Surrogate-model predictions

compound & case & theory & result \\
\hline
HfO2 & Cr interstitial in charge state +6, polar orthorhombic & estimated r2SCAN & rate-limiting migration barrier 2.4 eV \\
GeO2 & interstitial Al atom in the +1 charge state, rutile & ML-predicted HSE06 & migration energy 1.62 eV \\
3C-SiC & Nb(C) diffusing via V(C) in charge state -2 & estimated r2SCAN & rate-limiting migration barrier 4.8 eV \\